Compound, Symmetry, Method, Estimated energy band gap [eV]
NbBaF7, P2_1/m, ML-hybrid DFT (HSE06), 6.86